Machine-learning estimates, not calculations

monoclinic HfO2, Se_O–La_Hf pair / estimated HSE06 / binding energy (positive if they attract) (Fermi level at mid-gap): 0.4 eV
hexagonal GaN, V_Ga–Li_Ga pair / ML-estimated HSE06 / binding energy (positive if they attract) (Li_Ga(-1) + v_Ga(+1) → Li_Ga–v_Ga(0)): 1.72 eV
4H-SiC, V_Si–Bi_Si pair / ML-predicted HSE06 / binding energy (positive if they attract) (Bi_Si(+1) + v_Si(0) → Bi_Si–v_Si(+1)): 0.54 eV